YMg2GaAs3Rh4 in Pmma; ML-r2SCAN; ħω_p: 3.10 eV
cesium chromium copper chloride Cs7CrCu2Cl14 in #15; ML-r2SCAN+rVV10; electron effective mass m*: 15.4 m₀
amorphous Si0.72Al0.17Ti0.11O1.37N0.36; ML-r2SCAN (remark: a learned potential made the glass); predicted bandgap energy with band tails included: 2.26 eV
Sc12SiO20 in #197; ML-HSE06 (remark: without LO-TO splitting); highest phonon wavenumber at q = 0 (without LO–TO splitting): 871 cm⁻¹
Y3O4Br in #63, Au substitutional on O (Au_{O}); ML-HSE06 (remark: further charges may be stable); charge-state transition level (+/0) referenced to the VBM: 3.23 eV
amorphous In68Te23Ta9; ML-r2SCAN+rVV10 (remark: a learned potential made the glass); tensile modulus: 39.8 GPa
NiB(010) [Cmcm]/HfSiO4(100) [I41/amd] Schottky contact; ML-r2SCAN+rVV10 with HSE06 band edges (remark: this method failed a lab check); electron barrier height: 2.91 eV
amorphous As77Y18Al5 oxynitride with 34% N; ML-r2SCAN (remark: a learned potential made the glass); energy of formation: -1.68 eV per atom